Surrogate-model predictions

{"formula": "LaCd(100) (Pm-3m)/YOF(0001) (R-3m)", "xc": "estimated r²SCAN+rVV10", "remark": "this method failed a lab check: work of separation", "work of separation [J/m²]": 0.7}